# Learned estimates of DFT results (not simulated directly)

formula; symmetry; case; method; remark; result
TiN(100) on Si₂N₂O(110), lattice match 2; -; -; ML-r2SCAN+rVV10 with HSE06 band edges; this method failed a lab check; φ_Bn 3.6 eV
Na₃HoH₂RuCl₁₂; #76; -; ML-hybrid DFT (HSE06); -; high-frequency dielectric constant 3.2
TcSnO₃; #55; -; ML-DFT (r2SCAN); -; bulk modulus B_0 116 GPa
Zn₃(PO₄)₂; #43; -; ML-DFT (r2SCAN); -; ε_elec from r2SCAN 2.8
NdAuSb₂; #129; Au_Sb–Sb_Au double antisite, charge: 0; ML-DFT (r2SCAN); -; total energy change on exchanging the positions of two nearby atoms 2.0 eV
Cr(110)/1L WSe₂ contact; -; -; ML-r2SCAN+rVV10; -; ideal work of separation (unrelaxed) 1.4 J/m²
Sr₂PtW₃O₁₂; #193; -; ML-hybrid DFT (HSE06); -; estimated VBM–CBM gap 2.9 eV
Co host with N solute at T = 800 K; -; -; ML-DFT (r2SCAN); -; Gibbs free energy of grain boundary segregation -0.6 eV
Hg₈H₁₆FeY₄Na₂O₄Te₂; #14; -; ML-r2SCAN+rVV10; -; bulk modulus B_0 36 GPa
(100) La₉Cu₃Ni₆Ir₄Rh₁₄ surface; #62; -; ML-DFT (r2SCAN); -; electron work function 3.4 eV
Cu₂NiAl; #51; -; ML-DFT (r2SCAN); -; G 59 GPa
amorphous niobium-germanium-antimony-sulfur (48 at.% Nb, 41 at.% Ge, 4 at.% Sb and 7 at.% S); -; -; ML-r2SCAN+rVV10; a learned potential made the glass; per-atom formation energy -0.3 eV atom⁻¹
Ba4ZrTi3O12; I4mm; -; ML-GW (G₀W₀@r2SCAN); -; estimated VBM–CBM gap 3.8 eV
amorphous Al90Y10 oxynitride with 59% N; -; -; ML-r2SCAN+rVV10; a learned potential made the glass; ρ 3.4 g cm⁻³
NbOFBr₂; #5; -; ML-hybrid DFT (HSE06); -; estimated VBM–CBM gap 3.0 eV
SbAsS₅; #2; -; ML-r2SCAN+rVV10; -; ΔH_f -0.1 eV atom⁻¹
SrPtV₂O₈; #164; -; ML-r2SCAN+U; -; bulk modulus B_0 80 GPa
ZrGeO₄; #13; Nb_Zr defect; ML-hybrid DFT (HSE06); further charges may be stable; (0/+) level relative to the valence band maximum 3.4 eV
Ca₁₀FeTi₈PSi₁₀O₅₀; #2; -; ML-r2SCAN+rVV10; -; estimated VBM–CBM gap 2.1 eV
Sr₂Zn₃Ga₄Sn; #115; -; ML-DFT (r2SCAN); -; estimated VBM–CBM gap 0.0 eV
Hf2Zr5B4N4; P3m1; (0001) surface; ML-DFT (r2SCAN); -; surface energy 2.5 J/m²
amorphous Hf₂₁.₇Zr₁₁.₇Zn₁₀O₁₅.₈N₄₀.₇; -; -; ML-r2SCAN+rVV10; a learned potential made the glass; ρ 8.1 g cm⁻³
Sc2GeTe4; C2/m; Zr on Sc's site; ML-r2SCAN+rVV10 with HSE06 band edges; further charges may be stable; (0/+) level relative to the valence band maximum 0.7 eV
amorphous Al₂₄.₆Y₁₈.₆O₄₀.₉N₁₅.₉; -; -; ML-r2SCAN with HSE06's shift; "a learned potential made the glass; this method failed a lab check"; estimated E_g (Tauc) 4.2 eV